Estimated by a model fitted to DFT

## beta-Ga2O3, carbon substituting for gallium adjacent to silicon substituting for gallium
estimated HSE results
remark: shallow levels aren't counted
(0/2+) defect level above the top of the valence band: 4.07 eV

## CaF2 [Fm-3m], Mo migration by the interstitial mechanism, fluorite-type, charge +2
ML-estimated r²SCAN results
migration barrier: 1.81 eV

## 3C-SiC, beryllium substituting for silicon adjacent to yttrium substituting for silicon
estimated HSE results
E_bind for neutral pair from neutral constituents (energy cost of separating the pair): 1.3 eV

## zinc-blende CdTe [F-43m], Zn on Cd's site next to interstitial H
ML-HSE results
E_bind for Zn_Cd^{0} + H_i^{-} -> (Zn_Cd-H_i)^{-} (energy cost of separating the pair): 0.12 eV

## ZrO2 [P21/c], Fe migration by the interstitial mechanism, monoclinic, charge +2
ML-r²SCAN results
migration barrier: 3.03 eV

## GaAs, oxygen substituting for arsenic adjacent to selenium substituting for arsenic
ML-predicted HSE results
remark: shallow levels aren't counted
(0/2+) defect level below the bottom of the conduction band: 0.81 eV

## InGaZnO4 [P2/m, No. 10], barium substituting for indium adjacent to nitrogen substituting for oxygen, ordered arrangement of the alloy atoms
ML-HSE results
remark: shallow levels aren't counted
(2-/-) defect level below the bottom of the conduction band: 0.28 eV

## Si, nitrogen interstitial adjacent to the nickel interstitial
estimated HSE results
remark: shallow levels aren't counted
(0/+) defect level above the top of the valence band: 0.5 eV

## polar orthorhombic HfO2, migration of the Si_O–V_O pair, q = 0
estimated r²SCAN results
migration barrier: 2.25 eV

## HfZrO4 [Pc], As on Zr's site next to interstitial H, an ordered alloy
estimated HSE results
E_bind for As_Zr^{+} + H_i^{+} -> (As_Zr-H_i)^{2+} (energy cost of separating the pair): 0.28 eV

## Si2N2O [Cmc21], Zn on Si's site next to a vacancy of O
ML-estimated HSE results
remark: shallow levels aren't counted
(0/+) defect level below the bottom of the conduction band: 5.94 eV

## corundum Al2O3, migration of the Sr_Al–V_Al pair, q = -4
estimated r²SCAN results
migration barrier: 2.69 eV

## CuAu-type In0.5Ga0.5As, calcium substituting for gallium adjacent to calcium substituting for indium, ordered arrangement of the alloy atoms
ML-predicted HSE results
E_bind for Ca_Ga^{-} + Ca_In^{-} + 2 h⁺ -> (Ca_Ga-Ca_In)^{0} (energy cost of separating the pair): -0.02 eV

## zinc-blende Si0.5Ge0.5, gallium substituting for silicon adjacent to the vanadium interstitial, ordered arrangement of the alloy atoms
estimated HSE results
E_bind for neutral pair from neutral constituents (energy cost of separating the pair): 1.39 eV

## rutile SnO2, fluorine substituting for oxygen adjacent to the vanadium interstitial
ML-estimated HSE results
remark: shallow levels aren't counted
(0/+) defect level above the top of the valence band: 2.82 eV

## cubic In2O3, silicon substituting for oxygen adjacent to an indium vacancy
ML-HSE results
E_bind for Si_O^{2+} + V_In^{-} -> (Si_O-V_In)^{+} (energy cost of separating the pair): 6.57 eV